Properties predicted by machine learning for known or invented materials.

At the ML-r²SCAN level, a neutral Co vacancy defect (Vac_Co) in Co6Si19 (space group C2/m) (Co-rich regime) shows an energy of formation of 2.42 eV.
At the ML-r²SCAN level, YAlN (space group Cmcm) shows an intrinsic resistivity at 300 K of 21.6 μΩ·cm.
At the ML-r²SCAN+rVV10 level, C5H4Cl2N2O (space group Pna21) shows a formation enthalpy of -0.17 eV atom⁻¹.
According to an ML model of the study of adsorption in HSE06 (starting from r²SCAN's structures), the (110) surface of KLaSi (space group Cmcm) has an adsorption energy E_ads of O at the HSE06 level of -1.66 eV.